These calculated values have been blurred a little, so none is exact.

If you need the transition level above valence band (-2/-4) for the C_O–V_O complex in ordered Hf0.5Zr0.5O2 (No. 7, modeled as an ordered alloy), approximate PBE0 gives about 5.67 eV.
Estimated hole barrier for ZrAs on AlGaN2(10-10) (remark: this method failed its lab check) (approximate r²SCAN with HSE06 band edges): 3.7 eV.
For reference, the approximate hybrid DFT (HSE06) binding energy (positive if they attract) (between neutral defects) for the As_N–Be_i complex in hexagonal gallium(III) nitride (remark: the host may rearrange around As_N–Be_i(0)) is 0.43 eV.
The binding energy (positive if they attract) (between neutral defects) obtained with approximate hybrid DFT (HSE06) for the B_Si–V_Si complex in 4H-silicon carbide (remark: B_Si–v_Si(0) can rearrange into a lower defect; B_Si–v_Si can rearrange into a lower defect; v_Si can rearrange into a lower defect) is about 0.76 eV.
Here the segregation energy (from the interior of In0.5Ga0.5P) for substitutional Mg on the Al, Ga or In site at the In0.5Al0.5P/In0.5Ga0.5P(001) heterointerface (at a coverage of 1.55 × 10¹⁴ atoms cm⁻²) is given by approximate DFT (r2SCAN) as about 0.07 eV.
Our approximate DFT (r2SCAN) estimate of the upper bound on the migration barrier (in all three dimensions) for O migration by the interstitial mechanism in GaN (P63mc, wurtzite, charge 0) is about 2.12 eV.
The hole barrier obtained with approximate r²SCAN with HSE06 band edges for ZrSi2 on Si(110), with segregated Ca (remark: this method failed its lab check) is 0.7 eV.
Approximate PBE0 transition level above valence band (+5/+4) for the N_O–Sn_Hf complex in baddeleyite-type hafnia (remark: the host may rearrange around N_O–Sn_Hf(+5)): about 0.68 eV.
The top of the highest hop in which the guest moves that approximate DFT (r2SCAN) assigns to Si migration by the vacancy mechanism in Rh (Fm-3m, fcc, on Rh's site, paired with a vacancy of Rh) is about 0.1 eV.
System: the ruthenium (11-20)–tin disulfide monolayer interface (remark: the sheet didn't stay whole); functional: approximate r²SCAN+rVV10; unrelaxed work of separation: about 7.09 J/m².
